1. ordered In$_{0.5}$Al$_{0.5}$FeO$_3$ (Cm): ML-r²SCAN shear modulus μ 64 GPa
2. YPb$_2$Ge (Cmcm), (010) face: ML-r²SCAN γ$_{surf}$ 0.3 J m-2
3. cubic K$_2$SnCl$_6$(100)/orthorhombic PbBi$_2$S$_4$(001) stack: ML-r2SCAN+rVV10 (remark: this method failed a lab check) work of separation (WoS) 0.3 J m-2
4. amorphous Mo54As46: ML-r²SCAN (remark: a learned potential made the glass) density 8.0 g/cc
5. V12ZnAl3 (Pmmm), (001) surface: ML-r²SCAN electron work function 4.2 eV
6. Ba$_2$AuGa$_3$Al$_4$ (P-4m2): ML-r²SCAN bulk modulus K 58 GPa
7. amorphous B48Si29Ca14Li9 oxide: ML-r2SCAN+rVV10 (remark: a learned potential made the glass) ΔE$_{form}$ -2.8 eV/atom
8. CsRbSi$_4$O$_9$ (P6$_3$): ML-r²SCAN m$_e$* 0.5 m0